a-Si42Ga28Se22Sb8 by ML-r2SCAN+D3 (remark: a learned potential made the glass) → formation energy -0.26 eV/atom
amorphous Ge81Al19 oxynitride with 24% N by ML-r2SCAN (remark: a learned potential made the glass) → formation energy -1.86 eV/atom
a-Si0.64Mg0.36O1.41N0.16 by ML-r2SCAN (remark: a learned potential made the glass) → formation energy -2.70 eV/atom
a-Al0.95Y0.05O1.29N0.14 by ML-r2SCAN (remark: a learned potential made the glass) → formation energy -2.93 eV/atom
a-Ge46S35As12Ga7 by ML-r2SCAN+D3 (remark: a learned potential made the glass) → formation energy -0.13 eV/atom
a-Si27Te27As23Ge16Se7 by ML-r2SCAN+D3 (remark: a learned potential made the glass) → formation energy 0.02 eV/atom
a-Ga60Se10Si10Te20 by ML-r2SCAN+D3 (remark: a learned potential made the glass) → formation energy -0.26 eV/atom
a-Y2O3-MgO-SiO2 (molar ratio 36.1:34:29.9) by ML-r2SCAN (remark: a learned potential made the glass) → formation energy -3.39 eV/atom
a-S62Ga38 by ML-r2SCAN+D3 (remark: a learned potential made the glass) → formation energy -0.70 eV/atom
a-Se78Si12S10 by ML-r2SCAN+D3 (remark: a learned potential made the glass) → formation energy -0.09 eV/atom
a-Si0.84La0.08Mg0.08O1.23N0.43 by ML-r2SCAN (remark: a learned potential made the glass) → formation energy -2.42 eV/atom
amorphous Sc60Y24Si16 oxide by ML-r2SCAN (remark: a learned potential made the glass) → formation energy -3.47 eV/atom
a-La2O3-Sc2O3-SiO2 (molar ratio 49.6:27.4:23) by ML-r2SCAN (remark: a learned potential made the glass) → formation energy -3.47 eV/atom
a-S45As36Si19 by ML-r2SCAN+D3 (remark: a learned potential made the glass) → formation energy -0.30 eV/atom
amorphous Ge22Sb24Te43Se11 by ML-r2SCAN+D3 (remark: a learned potential made the glass) → formation energy 0.00 eV/atom
a-Te30As24Si20Ga17Se9 by ML-r2SCAN+D3 (remark: a learned potential made the glass) → formation energy -0.11 eV/atom
a-Si0.56Al0.25Y0.19O0.97N0.54 by ML-r2SCAN (remark: a learned potential made the glass) → formation energy -2.41 eV/atom
amorphous Sc62Si32Mg6 oxynitride with 12% N by ML-r2SCAN (remark: a learned potential made the glass) → formation energy -3.12 eV/atom
a-Ge39Ga34Se27 by ML-r2SCAN+D3 (remark: a learned potential made the glass) → formation energy -0.28 eV/atom
a-SiO2-TiO2-Ta2O5 (molar ratio 87.2:10.3:2.6) by ML-r2SCAN (remark: a learned potential made the glass) → formation energy -2.94 eV/atom
a-SiO2-Al2O3-MgO (molar ratio 61.5:28.2:10.3) by ML-r2SCAN (remark: a learned potential made the glass) → formation energy -2.99 eV/atom
amorphous As14Ge19Se55S12 by ML-r2SCAN+D3 (remark: a learned potential made the glass) → formation energy -0.12 eV/atom
amorphous Mg56Si36Ti8 oxynitride with 22% N by ML-r2SCAN (remark: a learned potential made the glass) → formation energy -2.51 eV/atom
amorphous Si65Sr35 oxynitride with 14% N by ML-r2SCAN (remark: a learned potential made the glass) → formation energy -2.80 eV/atom